These calculated values have been blurred a little, so none is exact.

With the approximate r2SCAN functional, the vacancy formation energy for diffusion of Mo-site Si via Mo vacancies in molybdenum works out to 3.11 eV.
Within approximate HSE06, the binding energy (positive if they attract) (between neutral defects) for a complex of a Ti vacancy defect and a H interstitial in anatase titania (remark: the host may rearrange around v_Ti–H_i(0); the host may rearrange around v_Ti(0)) comes to 2.72 eV.
Approximate r2SCAN+rVV10 | I4/mcm Mo5Si3(101) on P4/mbm Nb3B2(100) | work of separation | about 5.02 J/m²
The approximate HSE06 result for the binding energy (positive if they attract) (between neutral defects) of a complex of C on the Si site and Ti on the Si site in 4H-silicon carbide is 0.17 eV.
The table lists the approximate HSE06+SOC hole barrier from the first layer into the second for the junction between InxGa1−xAs (x = 0.5625) and In0.625Al0.375As0.5625P0.4375 grown on InP(001) as about 0.4 eV.
The short answer is that the approximate HSE06 binding energy (positive if they attract) (between neutral defects) for Cl on Se's site next to P on Se's site in 2H-WSe2 (P63/mmc) is 1.6 eV.
For a vacancy of O next to interstitial H in rutile GeO2 (P42/mnm) (remark: the atom fills the vacancy), we find the approximate PBE0 transition level above valence band (+3/+1) to be 2.95 eV.
The upper bound on the migration barrier (in all three dimensions) that approximate r2SCAN assigns to B migration by the interstitial mechanism in Ti (P63/mmc, hcp) is about 1.1 eV.
For the electron barrier from the first layer into the second of the junction between InxGa1−xP (x = 0.6875) and AlxGa1−xAs (x = 0.8125) grown on GaAs(001), approximate HSE06+SOC yields about 0.21 eV.
For the transition level below conduction band (-3/-4) of a complex of Zn on the Ga site and a Ga vacancy defect in monoclinic IGZO (#10, an ordered alloy) (remark: Zn_Ga–v_Ga(-4) may not be converged), approximate HSE06 yields 0.4 eV.
Note on a complex of C on the O site and Ga on the Si site in alpha-quartz silicon dioxide (remark: C_O–Ga_Si can rearrange into a lower defect): transition level above valence band (-1/-2) with approximate HSE06 is about 6.4 eV.
Within approximate r2SCAN, the upper bound on the migration barrier (within the (0 1 0) plane) for Si_i diffusion in polar orthorhombic hafnium dioxide (4+ charge state) comes to 2.45 eV.
Q: What is the approximate HSE06 segregation energy (from the interior of Si0.75Ge0.25) for a substitutional Zn impurity (Ge or Si site) at the Si0.75Ge0.25-on-Si(001) interface (1.69×10¹⁴ per cm²) (remark: the alloy is an ordered stand-in)? A: 0.06 eV.
For the electron barrier of a FeB4 contact on Ge(110) (remark: this method failed its lab check), approximate r2SCAN with HSE06 band edges yields about 0.12 eV.
If you need the migration barrier (in all three dimensions) for diffusion of P-site As via P vacancies in indium(III) phosphide (1- charge state), approximate HSE06 gives about 2.1 eV.
According to approximate r2SCAN (VASP, relaxed), the shift of the electron barrier for B for Si in plane 5 (site 3, with 1 Ge and 3 Si as neighbours) at a contact of amorphous Ti0.50(Si,Ge)0.50 on Si0.5Ge0.5, wide sample 3 equals 0.50 eV.
Approximate HSE06 | a complex of Y on the Zr site and a H interstitial in monoclinic ordered Hf0.5Zr0.5O2 (#7, an ordered alloy) | transition level below conduction band (0/-2) | 1.36 eV
